Estimates, from a fitted model

# ML-estimated static dielectric constant; ML-estimated volume per atom [Å³]
Cs₁₀H₈N₈O₂₃ 5.2 17.3
CoOCl 6.2 15.7
Al₀.₉₅B₀.₀₅N 9.5 10.2
ScCo₂O₄ 11.9 10.4
EuNbIrO6 20.8 12.4
K₃H₂F₅ 5.5 14.6
CaY₂H₁₂C₂O₁₄ 7.5 9.4
LuMoO3 16.3 11.9